Estimates for ideal, clean interfaces

| formula | method | remark | result |
|---|---|---|---|
| RbTbSe$_2$(10$\bar{1}$4) [R$\bar{3}$m] deposited on ScAlN$_2$(010) [Pmc2$_1$] [wurtzite (10-10)] | ML-predicted r²SCAN+rVV10 | - | work of separation (WoS) 0.88 J m⁻² |
| titanium monosilicide (110) [Pnma] deposited on 4H silicon carbide (10$\bar{1}$0) | ML-predicted r²SCAN+rVV10 | this method failed a lab check: work of separation | work of separation (WoS) 2.68 J m⁻² |
| iridium(111) [Fm$\bar{3}$m] deposited on strontium indate (001) [Pnma] | ML-predicted r²SCAN+rVV10 | this method failed a lab check: work of separation | work of separation (WoS) 1.77 J m⁻² |
| yttrium disilicide (11$\bar{2}$0) [P6/mmm] deposited on lanthanum oxyfluoride (101) [P4/nmm] | ML-predicted r²SCAN+rVV10 | this method failed a lab check: work of separation | work of separation (WoS) 1.31 J m⁻² |
| strontium(10$\bar{1}$1) [P6$_3$/mmc] deposited on lanthanum disilicate (001) [P2$_1$/c] | ML-predicted r²SCAN+rVV10 | this method failed a lab check: work of separation | work of separation (WoS) 1.12 J m⁻² |
| TaNi$_3$(010) [Pmmn] deposited on YGa$_2$(0001) [P6/mmm] | ML-predicted r²SCAN+rVV10 | - | work of separation (WoS) 3.58 J m⁻² |
| CuPd(110) bonded to ruthenium diboride (210) | ML-predicted r²SCAN+rVV10 | this method has passed no lab check, and failed one on pairs that react | interfacial cleavage energy 3.45 J m⁻² |
| LuPd(110) [Pm$\bar{3}$m] deposited on barium fluoride (111) [Fm$\bar{3}$m] | ML-predicted r²SCAN+rVV10 | this method failed a lab check: work of separation | work of separation (WoS) 0.94 J m⁻² |
| PtCoO$_2$(0001) [R$\bar{3}$m] deposited on strontium(10$\bar{1}$1) [P6$_3$/mmc] | ML-predicted r²SCAN+rVV10 | - | work of separation (WoS) 4.61 J m⁻² |
| Pd$_3$S(001) [Cmcm] deposited on titanium monosilicide (110) [Pnma] | ML-predicted r²SCAN+rVV10 | - | work of separation (WoS) 3.39 J m⁻² |
| Cu$_3$Al(001) [Pmmn] deposited on magnesium(10$\bar{1}$0) [P6$_3$/mmc] | ML-predicted r²SCAN+rVV10 | - | work of separation (WoS) 2.17 J m⁻² |
| Pnma TiSi(001) on P-3m1 HfS2(0001) | ML-predicted r²SCAN+rVV10 | this method failed a lab check: work of separation | work of separation (WoS) 0.92 J m⁻² |
| Al(001) on PbWO4(101) (scheelite structure) | ML-predicted r²SCAN+rVV10 | this method failed a lab check: a work of adhesion's change between two substrates | interfacial cleavage energy 0.7 J m⁻² |
| Pm-3n Nb3Pt(100) on Im-3m W(110) | ML-predicted r²SCAN+rVV10 | - | work of separation (WoS) 5.34 J m⁻² |
| F-43m InP(110) on Cmcm Sr3Sn2O7(100) | ML-predicted r²SCAN+rVV10 | - | work of separation (WoS) 0.58 J m⁻² |
| tantalum hemicarbide (01$\bar{1}$1) [P$\bar{3}$m1] deposited on Ba$_3$As$_2$O$_8$(01$\bar{1}$2) [R$\bar{3}$m] | ML-predicted r²SCAN+rVV10 | this method failed a lab check: work of separation | work of separation (WoS) 1.24 J m⁻² |